ML estimates for real and hypothetical materials:

We ran ML-HSE06 hybrid DFT on Mg substituting for Y in Y₄Al₂O₉ (P2₁/c) (remark: further charges may be stable) and found that its charge-state transition level (0/-) referenced to the VBM is 1.05 eV. We ran ML-r2SCAN+rVV10 on amorphous Sb54Mg19Fe17Ca10 oxynitride with 18% N (remark: a learned potential made the glass) and found that its dens. is 5.19 g/cm3. When F substituting for S in ScPSe₃S (P1̄) is calculated with ML-HSE06 hybrid DFT (remark: further charges may be stable), the charge-state transition level (0/-) referenced to the VBM is 1.05 eV. When the (213̄0) Lu₃Ga surface (P6₃/mmc) is calculated with ML-r2SCAN meta-GGA, the work function φ is 3.29 eV.